ML-r2SCAN gives amorphous SiO2/HfO2 with an oxide layer of 50% Ca and 50% Sc (remark: a learned potential made the glass; this method failed a lab check; the HfO2 is largely crystalline) a threshold voltage shift of -0.524 V.